Values estimated by a neural network.

ML-DFT (r2SCAN) run on LaRh3B2 (#191) finished: ρλ product along the best axis = 6.08 ×10⁻¹⁶ Ω m²